Ca5Fe3Cu3Ni2Ge10Pd2 [I-4m2] by ML-r2SCAN → figure of merit ρ_0λ 26.3 ×10⁻¹⁶ Ω m²
Ba7LaY8Au16 [P4/mmm] by ML-r2SCAN → figure of merit ρ_0λ 15.5 ×10⁻¹⁶ Ω m²